# Approximate values from a learned model for known or invented materials (not first-principles results)

Na$_{2}$HP$_{3}$O$_{9}$ (P$\bar{1}$, #2), chlorine on the oxygen site; ML-HSE06 (remark: further charges may be stable); transition level above valence band (+1/0): 4.5 eV